ML-r2SCAN+rVV10 predicts that CsAlCl4 in Pnma has a hole mass of 5.8 m_e.
ML-r2SCAN+rVV10 predicts that Sr6N2Te3 in R-3c, rhombohedral has a hole mass of 0.94 m_e.
ML-r2SCAN gives NaIn(SeO4)2 in C2/m, monoclinic a hole mass of 2.78 m_e.
ML-HSE06 with spin-orbit coupling where it matters, averaged at 300 K, over all directions gives MgZnIn2GeSe3 in Pmm2, orthorhombic a mean hole mass in HSE06 of 0.36 mₑ.
ML-r2SCAN+rVV10 gives ThH2F2 in R-3m a hole mass of 0.95 m_e.
ML-r2SCAN+U gives Mn(ClO4)F in C2/c a hole mass of 4.4 m_e.
ML-r2SCAN gives La4Zn2SnPtO12 in I-4m2, tetragonal a hole mass of 2.45 m_e.
ML-r2SCAN+rVV10 predicts that C30H24N4O2 in P1, triclinic has a hole mass of 7.8 m_e.
ML-r2SCAN+rVV10 gives CsNaAgAs in P21/m, monoclinic a hole mass of 1.48 m_e.
ML-r2SCAN+U predicts that Mn2CdSnBi4O12 in P21/c, monoclinic has a hole mass of 3.8 m_e.
ML-r2SCAN+rVV10 predicts that In(NH3)F3 in Aem2 has a hole mass of 5.1 m_e.
ML-r2SCAN+U gives MgNi(TeO3)2 in C2/c, monoclinic a hole mass of 3.5 m_e.
ML-r2SCAN gives GdDy3Pt4O10 in P42/m, tetragonal a hole mass of 2.50 m_e.
ML-r2SCAN+U gives TlFeO(CO3) in P-62m a hole mass of 2.37 m_e.
ML-r2SCAN gives Rb2Ta5In3F30 in Fm-3m, cubic a hole mass of 7.3 m_e.
ML-r2SCAN+rVV10 predicts that HgZnSe2 in Pna21, orthorhombic has a hole mass of 0.76 m_e.